# Predictions of a model fitted to DFT (not calculations)

ML-DFT (r2SCAN) predicts that La2InGaO6 (space group P21) has a mean electron mass of 0.5 electron masses.